Estimated by a model fitted to DFT

| Formula | Symmetry | Case | Theory | Activation energy for migration [eV] |
|---|---|---|---|---|
| SiC | F-43m | W migration by the vacancy mechanism, 3C, on Si's site, paired with a vacancy of Si, charge 0 | ML-estimated r2SCAN | 4.99 |